- Zr(0001)–brookite-type TiO₂(110) interface: ML-r²SCAN+rVV10 (remark: this method failed a lab check) work of separation 2.94 J/m²
- cubic Tm₂Ti₄Re₂Hg₃ (110) surface (space group Fm3̄m): ML-r2SCAN work function 3.91 eV